| Crystal | Space group | Functional | Result |
|---|---|---|---|
| SrGaSbF | I4mm | ML-r²SCAN+rVV10 | energy of the lowest plasmon mode 6.0 eV |
| Al-Zn-Ga compound Al14ZnGa | R3c | ML-r²SCAN | width of the energy range where the principal components of Re ε differ in sign 0.000 eV |